Properties predicted by machine learning for real and hypothetical materials:

According to ML-r²SCAN+rVV10, melt-quenched amorphous (HfO2)0.466(ZnO)0.249(SiO2)0.249(Ga2O3)0.036 (remark: a learned potential made the glass) has a formation energy E_f of -3.02 eV/atom.

According to ML-r²SCAN with HSE06 band edges, I substituting for Te (I_Te) in O2Te [P212121] (in the growth that favours it most) (remark: further charges may be stable) has a ΔH_f (E_F = E_VBM + E_g/2) of 1.49 eV.